Estimated by a model fitted to DFT

We ran ML-predicted r²SCAN+rVV10 on a Sr(001) coating on α-cristobalite-structured SiO2(101) (remark: this method failed a lab check: a work of adhesion's change between two substrates) and found that its interfacial work of separation is 0.31 J m⁻². We ran ML-predicted r²SCAN+rVV10 on hexagonal Hf2S(0001) on β-Ta2N(0001) and found that its interfacial work of separation is 4.67 J m⁻². We ran ML-predicted r²SCAN+rVV10 on MgCu2-type YPt2(111) on tetragonal PaAs2(001) and found that its interfacial work of separation is 2.28 J m⁻². We ran ML-predicted r²SCAN+rVV10 on hexagonal Mg(10-10) on orthorhombic Ru2Si(100) and found that its interfacial work of separation is 3.39 J m⁻². We ran ML-predicted r²SCAN+rVV10 on CdI2-type PdTe2(0001) on hexagonal Sc5Ge3(0001) and found that its interfacial work of separation is 2.34 J m⁻². We ran ML-predicted r²SCAN+rVV10 on Fmmm Rb2P3(001) on P-31m Li2ZrF6(10-10) and found that its interfacial work of separation is 0.24 J m⁻². When orthorhombic Ir2Si(100) on tetragonal Hf3Ge2(110) is calculated with ML-predicted r²SCAN+rVV10, the interfacial work of separation is 5.23 J m⁻². When body-centered cubic Nb(110) on monoclinic MgV2O6(10-1) is calculated with ML-predicted r²SCAN+rVV10 (remark: this method failed a lab check: work of separation), the interfacial work of separation is 3.13 J m⁻². When Fm-3m InTe(110) on Fm-3m CaTe(100) is calculated with ML-predicted r²SCAN+rVV10 (remark: this method failed a lab check: work of separation), the interfacial work of separation is 0.42 J m⁻². We ran ML-predicted r²SCAN+rVV10 on Fm-3m Al(111) on Fm-3m Rb2S(111) (remark: this method failed a lab check: work of separation) and found that its interfacial work of separation is 0.27 J m⁻². When cubic HfRu(111) on tetragonal Ba2CaWO6(101) is calculated with ML-predicted r²SCAN+rVV10 (remark: this method failed a lab check: work of separation), the interfacial work of separation is 1.87 J m⁻². When rhombohedral KPrS2(0001) on rhombohedral Sb2Te3(0001) is calculated with ML-predicted r²SCAN+rVV10, the interfacial work of separation is 0.31 J m⁻². When rhombohedral RbDyO2(0001) on orthorhombic SrHfO3(010) is calculated with ML-predicted r²SCAN+rVV10, the interfacial work of separation is 0.37 J m⁻². When tetragonal Ti3Ge(110) on monoclinic ScTaO4(110) is calculated with ML-predicted r²SCAN+rVV10 (remark: this method failed a lab check: work of separation), the interfacial work of separation is 1.77 J m⁻². When tetragonal NbP(001) on cubic CeO2(111) is calculated with ML-predicted r²SCAN+rVV10 (remark: this method failed a lab check: work of separation), the interfacial work of separation is 3.07 J m⁻². We ran ML-predicted r²SCAN+rVV10 on Fm-3m CoSi2(110) on Pm-3m MgPd(100) and found that its interfacial work of separation is 3.34 J m⁻². When cubic LaRh2(111) on delafossite PtCoO2(0001) is calculated with ML-predicted r²SCAN+rVV10, the interfacial work of separation is 4.41 J m⁻². We ran ML-predicted r²SCAN+rVV10 on Im-3m Na(100) on P43212 ZnP2(001) (remark: this method failed a lab check: work of separation) and found that its interfacial work of separation is 0.76 J m⁻². When rhombohedral Ga2O3(10-11) on trigonal Li2ZrF6(10-10) is calculated with ML-predicted r²SCAN+rVV10, the interfacial work of separation is 0.8 J m⁻². When hexagonal V2AlC(10-10) on hexagonal Al5C3N(0001) is calculated with ML-predicted r²SCAN+rVV10 (remark: this method failed a lab check: work of separation), the interfacial work of separation is 1.07 J m⁻². We ran ML-predicted r²SCAN+rVV10 on hexagonal Hf5Si3(10-11) on tetragonal MnF2(110) (remark: this method failed a lab check: work of separation) and found that its interfacial work of separation is 2.26 J m⁻². We ran ML-predicted r²SCAN+rVV10 on L12-ordered CuAu3(111) on rhombohedral Bi2Te3(0001) (remark: this method failed a lab check: work of separation) and found that its interfacial work of separation is 0.83 J m⁻². We ran ML-predicted r²SCAN+rVV10 on tetragonal CoPt(001) on α-Ti3AlC2(0001) and found that its interfacial work of separation is 5.34 J m⁻². We ran ML-predicted r²SCAN+rVV10 on trigonal Sb2Te(0001) on tetragonal Sr2ZnN2(001) (remark: this method failed a lab check: work of separation) and found that its interfacial work of separation is 0.55 J m⁻². When P63/mmc Tm(10-11) on P6/mmm ZrB2(0001) is calculated with ML-predicted r²SCAN+rVV10, the interfacial work of separation is 4.55 J m⁻². We ran ML-predicted r²SCAN+rVV10 on orthorhombic Pd3Te2(110) on tetragonal Ti4O5(100) and found that its interfacial work of separation is 2.42 J m⁻². We ran ML-predicted r²SCAN+rVV10 on cubic TmAu(110) on tetragonal SnO(001) (remark: this method failed a lab check: work of separation) and found that its interfacial work of separation is 1.16 J m⁻². When CsCl-type HoRh(110) on tetragonal NaMgAs(101) is calculated with ML-predicted r²SCAN+rVV10 (remark: this method failed a lab check: work of separation), the interfacial work of separation is 1.08 J m⁻². When orthorhombic NiSi(001) on tetragonal Ti2N(110) is calculated with ML-predicted r²SCAN+rVV10, the interfacial work of separation is 4.14 J m⁻². When orthorhombic PdGe(111) on tetragonal Sn(101) is calculated with ML-predicted r²SCAN+rVV10, the interfacial work of separation is 1.88 J m⁻². When cubic ScAl3(110) on orthorhombic Pb2OClF(001) is calculated with ML-predicted r²SCAN+rVV10 (remark: this method failed a lab check: work of separation), the interfacial work of separation is 1.28 J m⁻². We ran ML-predicted r²SCAN+rVV10 on NaCl-type LiI(100) on MoSi2-type OsAl2(001) and found that its interfacial work of separation is 0.37 J m⁻².